Estimates for ideal, clean interfaces

{"compound": "Tl(0001) on C-ended W2C(110) (ζ-Fe2N structure)", "method": "ML-r²SCAN+rVV10", "remark": "this method has passed no lab check, and failed one on pairs that react", "ideal work of separation (W_sep) [J m⁻²]": 1.5}
{"compound": "LiGaO2(100) with a Hf(0001) overlayer", "method": "ML-r²SCAN+rVV10", "remark": "this method failed a lab check: a work of adhesion's change between two substrates", "ideal work of separation (W_sep) [J m⁻²]": 2.7}
{"compound": "Au(111) on CaO(001) (rock salt structure)", "method": "ML-r²SCAN+rVV10", "remark": "this method failed a lab check: a work of adhesion's change between two substrates", "ideal work of separation (W_sep) [J m⁻²]": 0.8}
{"compound": "film of DyH2(111) (Fm-3m) on GaP(110) (F-43m)", "method": "ML-r²SCAN+rVV10", "remark": "this method failed a lab check: work of separation", "separation work [J m⁻²]": 1.4}
{"compound": "film of HgCdO2(100) (C2/m) on PbF4(001) (I4/mmm)", "method": "ML-r²SCAN+rVV10", "separation work [J m⁻²]": 0.6}
{"compound": "Pm-3m UO3(110) on P63/mmc AgAlO2(10-10)", "method": "ML-r²SCAN+rVV10", "separation work [J m⁻²]": 0.6}
{"compound": "film of ThGe(100) (Fm-3m) on InGaAs2(100) (P-4m2) [zincblende (110)]", "method": "ML-r²SCAN+rVV10", "remark": "this method failed a lab check: work of separation", "separation work [J m⁻²]": 1.1}
{"compound": "film of Be2C(111) (Fm-3m) on AlGaN2(110) (Pmc2_1) [wurtzite (10-10)]", "method": "ML-r²SCAN+rVV10", "separation work [J m⁻²]": 2.7}
{"compound": "I41/amd YSi2(001) on Pnma NdScO3(100)", "method": "ML-r²SCAN+rVV10", "remark": "this method failed a lab check: work of separation", "separation work [J m⁻²]": 1.2}
{"compound": "F-43m LiZnN(110) on F-43m AlAs(110)", "method": "ML-r²SCAN+rVV10", "separation work [J m⁻²]": 1.2}
{"compound": "P63/mmc MoTe2(0001) on R-3 SbI3(0001)", "method": "ML-r²SCAN+rVV10", "separation work [J m⁻²]": 0.2}
{"compound": "film of DyH2(111) (Fm-3m) on PtSn2(110) (Fm-3m)", "method": "ML-r²SCAN+rVV10", "separation work [J m⁻²]": 1.6}
{"compound": "film of V3Sb(100) (Pm-3n) on NiSb(0001) (P6_3/mmc)", "method": "ML-r²SCAN+rVV10", "separation work [J m⁻²]": 3.9}
{"compound": "film of FePt(101) (P4/mmm) on Ca2SiO4(100) (Pnma)", "method": "ML-r²SCAN+rVV10", "remark": "this method failed a lab check: work of separation", "separation work [J m⁻²]": 0.6}
{"compound": "film of Ru4Si3(001) (Pnma) on PbTiO3(100) (Pm-3m)", "method": "ML-r²SCAN+rVV10", "remark": "this method failed a lab check: work of separation", "separation work [J m⁻²]": 1.8}
{"compound": "film of ScSi(001) (Cmcm) on Pt2Ge(11-21) (P-62m)", "method": "ML-r²SCAN+rVV10", "separation work [J m⁻²]": 3.4}
{"compound": "Fm-3m LaBi(100) on Pm-3m ScRh3(111)", "method": "ML-r²SCAN+rVV10", "separation work [J m⁻²]": 2.3}
{"compound": "I4/mmm In(001) on P63/mmc Hf3Al3C5(0001)", "method": "ML-r²SCAN+rVV10", "separation work [J m⁻²]": 1.9}
{"compound": "film of Ni3Ge(100) (Pm-3m) on ZrRu(100) (Pm-3m)", "method": "ML-r²SCAN+rVV10", "separation work [J m⁻²]": 4.9}
{"compound": "film of Bi2Al4O9(100) (Pbam) on MgAl2O4(110) (Fd-3m)", "method": "ML-r²SCAN+rVV10", "separation work [J m⁻²]": 1.2}
{"compound": "film of Cu(110) (Fm-3m) on AlInN2(010) (Pmc2_1) [wurtzite (10-10)]", "method": "ML-r²SCAN+rVV10", "remark": "this method failed a lab check: work of separation", "separation work [J m⁻²]": 2.3}
{"compound": "Pbcn Mo2C(111) on P63/mmc AuSn(10-10)", "method": "ML-r²SCAN+rVV10", "separation work [J m⁻²]": 2.6}
{"compound": "film of Ge(111) (Fd-3m) on KZnF3(100) (Pm-3m)", "method": "ML-r²SCAN+rVV10", "separation work [J m⁻²]": 0.7}
{"compound": "film of LaCu2(0001) (P6/mmm) on VTc(111) (Pm-3m)", "method": "ML-r²SCAN+rVV10", "separation work [J m⁻²]": 4.4}